Machine-learning estimates, not calculations

estimated r2SCAN+rVV10 run on orthorhombic Ni2Si(101) deposited on tetragonal Ba4As2O(110) (remark: this method failed a lab check: work of separation) finished: work of separation = 1.22 J/m²
estimated r2SCAN+rVV10 run on I-43d Sc4C3(100) on P42/nmc ZrO2(001) finished: work of separation = 2.01 J/m²
estimated r2SCAN+rVV10 run on β-ThCl4(101) deposited on hexagonal CdS(11-20) finished: work of separation = 0.23 J/m²
estimated r2SCAN+rVV10 run on monoclinic ScTaO4(110) deposited on monoclinic HfSe3(10-1) finished: work of separation = 0.66 J/m²
estimated r2SCAN+rVV10 run on orthorhombic Ta5B6(010) deposited on B2 YbIn(110) finished: work of separation = 3.05 J/m²
estimated r2SCAN+rVV10 run on cubic FeSi(100) deposited on hexagonal BeO(10-10) finished: work of separation = 1.22 J/m²
estimated r2SCAN+rVV10 run on Fm-3m HoAs(100) on F-43m GaAs(100) (remark: this method failed a lab check: work of separation) finished: work of separation = 1.23 J/m²
estimated r2SCAN+rVV10 run on α-Ti3SiC2(0001) deposited on TiAl3-type NbGa3(001) finished: work of separation = 4.17 J/m²
estimated r2SCAN+rVV10 run on rhombohedral RbLaSe2(10-14) deposited on tetragonal MgH2(100) finished: work of separation = 0.6 J/m²
estimated r2SCAN+rVV10 run on P42/mnm SnO2(110) on P63/mmc InSe(0001) finished: work of separation = 0.33 J/m²
estimated r2SCAN+rVV10 run on orthorhombic WTe2(001) deposited on A15 Cr3Si(110) finished: work of separation = 2.1 J/m²
estimated r2SCAN+rVV10 run on hexagonal Co(10-11) deposited on cubic CeO2(111) (remark: this method failed a lab check: work of separation) finished: work of separation = 1.89 J/m²
estimated r2SCAN+rVV10 run on P-6m2 TaN(10-10) on P4/mmm TiAl(001) finished: work of separation = 5.41 J/m²
estimated r2SCAN+rVV10 run on rhombohedral RbLuSe2(10-14) deposited on trigonal Ho2O2Se(01-11) finished: work of separation = 0.57 J/m²
estimated r2SCAN+rVV10 run on tetragonal NbPd3(101) deposited on tetragonal NbAs(001) finished: work of separation = 5 J/m²
estimated r2SCAN+rVV10 run on rock-salt NbN(100) deposited on cubic Ir3Ge7(100) finished: work of separation = 1.88 J/m²
estimated r2SCAN+rVV10 run on half-Heusler TmNiSb(110) deposited on cubic La2Hf2O7(110) finished: work of separation = 1.02 J/m²
estimated r2SCAN+rVV10 run on TiAl(101) on a fluorite-type BaF2(111) substrate (remark: this method failed a lab check: a work of adhesion's change between two substrates) finished: work of separation = 0.65 J/m²
estimated r2SCAN+rVV10 run on orthorhombic Pd2B(101) deposited on α-Ti2Se(010) finished: work of separation = 2.85 J/m²
estimated r2SCAN+rVV10 run on trigonal Ni2In3(0001) deposited on cubic TaN(100) finished: work of separation = 1.46 J/m²
estimated r2SCAN+rVV10 run on P4/mmm FePt(001) on I4/mmm KAgO(110) (remark: this method failed a lab check: work of separation) finished: work of separation = 1.51 J/m²
estimated r2SCAN+rVV10 run on Mo(110) on a Pb-ended tetragonal perovskite-type PbTiO3(100) substrate (remark: this method failed a lab check: a work of adhesion's change between two substrates) finished: work of separation = 1.18 J/m²
estimated r2SCAN+rVV10 run on tetragonal Ta4N5(100) deposited on orthorhombic PdSi(101) finished: work of separation = 2.19 J/m²
estimated r2SCAN+rVV10 run on hexagonal PdTe(10-10) deposited on tetragonal Bi2O2Te(112) (remark: this method failed a lab check: work of separation) finished: work of separation = 0.45 J/m²
estimated r2SCAN+rVV10 run on anti-ThCr2Si2-type Gd2BiO2(001) deposited on rhombohedral NaHoS2(10-14) (remark: this method failed a lab check: work of separation) finished: work of separation = 1.62 J/m²
estimated r2SCAN+rVV10 run on cubic YMg(100) deposited on monoclinic Lu2WO6(100) (remark: this method failed a lab check: work of separation) finished: work of separation = 2.62 J/m²
estimated r2SCAN+rVV10 run on monoclinic Bi2In4S9(100) deposited on rhombohedral NaTmS2(10-14) finished: work of separation = 0.49 J/m²
estimated r2SCAN+rVV10 run on tetragonal Co2B(110) deposited on hexagonal CaAgAs(10-10) (remark: this method failed a lab check: work of separation) finished: work of separation = 2.93 J/m²
estimated r2SCAN+rVV10 run on MgCu2-type NdPt2(100) deposited on orthorhombic Pd7Se4(010) finished: work of separation = 2.92 J/m²
estimated r2SCAN+rVV10 run on cubic CdTe(100) deposited on hexagonal InGaO3(10-12) finished: work of separation = 0.69 J/m²
estimated r2SCAN+rVV10 run on cubic ZrMo2(111) deposited on orthorhombic Si2N2O(110) (remark: this method failed a lab check: work of separation) finished: work of separation = 3.15 J/m²
estimated r2SCAN+rVV10 run on rhombohedral Bi3Se4(0001) deposited on monoclinic ZrSe3(001) (remark: this method failed a lab check: work of separation) finished: work of separation = 0.3 J/m²